Surrogate-model predictions

| formula | symmetry | system | functional | result |
|---|---|---|---|---|
| monoclinic hafnia | P2₁/c, no. 14 | lithium at an interstitial site complexed with tungsten on the hafnium site (Liᵢ–W_Hf) | surrogate HSE06 | binding energy of the complex ((W_Hf–Liᵢ)³⁻ from W_Hf³⁻ + Liᵢ⁰, isolated defects minus complex) 1.21 eV |
| GaAs | - | arsenic-site bromine paired with arsenic-site carbon | estimated HSE06 | binding energy of the complex ((Br_As–C_As)⁺ from Br_As²⁺ + C_As⁻, isolated defects minus complex) 0.6 eV |
| cubic indium(III) oxide | - | hydrogen at an interstitial site complexed with carbon at an interstitial site (Hᵢ–Cᵢ) | ML-estimated HSE06 | binding energy of the complex (Fermi energy at the conduction band edge, isolated defects minus complex) 0.94 eV |
| 2H-tungsten disulfide | - | oxygen on the sulfur site complexed with lanthanum on the tungsten site (O_S–La_W) | ML-estimated HSE06 | binding energy of the complex ((La_W–O_S)²⁻ from La_W²⁻ + O_S⁰, isolated defects minus complex) 0.83 eV |
| zinc-blende cadmium telluride | - | chromium at an interstitial site complexed with nitrogen on the tellurium site (Crᵢ–N_Te) | ML-predicted HSE06 | binding energy of the complex ((N_Te–Crᵢ)⁺ from N_Te⁻ + Crᵢ²⁺, isolated defects minus complex) 1.05 eV |
| zinc-blende GaSb | F-43m | P on Sb's site next to Sc on Ga's site | ML-HSE06 | binding energy of the complex ((P_Sb–Sc_Ga)⁰ from P_Sb⁰ + Sc_Ga⁰, isolated defects minus complex) 0.27 eV |
| beta-gallium(III) oxide | - | sulfur on the oxygen site complexed with silver on the gallium site (S_O–Ag_Ga) | estimated HSE06 | binding energy of the complex (Fermi level at the host's own trapped hole's level, isolated defects minus complex) 3.36 eV |
| 3C-silicon carbide | F4̄3m, no. 216 | phosphorus on the silicon site complexed with arsenic on the carbon site (P_Si–As_C) | estimated HSE06 | binding energy of the complex (Fermi energy at mid-gap, isolated defects minus complex) -0.46 eV |
| magnesium oxide | Fm3̄m, no. 225 | vacancy on the oxygen sublattice complexed with chlorine on the oxygen site (V_O–Cl_O) | estimated HSE06 | binding energy of the complex ((Cl_O–V_O)⁺ from Cl_O⁺ + V_O⁰, isolated defects minus complex) 0.17 eV |
| IGZO | P2/m, no. 10 | strontium on the gallium site complexed with sulfur on the oxygen site (Sr_Ga–S_O), chemically ordered alloy | estimated HSE06 | binding energy of the complex (neutral defects, isolated defects minus complex) 0.84 eV |
| ZrSiO4 | I41/amd | Cd on Si's site next to Mo on Si's site | surrogate HSE06 | binding energy of the complex ((Cd_Si–Mo_Si)²⁻ from Cd_Si²⁻ + Mo_Si⁰, isolated defects minus complex) 0.18 eV |
| 3C-gallium phosphide | - | antimony on the gallium site complexed with fluorine on the phosphorus site (Sb_Ga–F_P) | surrogate HSE06 | binding energy of the complex (Fermi energy at mid-gap, isolated defects minus complex) 1.53 eV |